Neural-network predictions (not first-principles results):

[ML-r2SCAN with HSE06 band edges] Li6ZrAg2SO5 (Ibam), F on O's site, in the growth that favours it most (remark: further charges may be stable): formation energy with the Fermi level at midgap = 1.6 eV
[ML-r²SCAN] AgAs2NaSe4 (Pc): predicted E_gap = 1.2 eV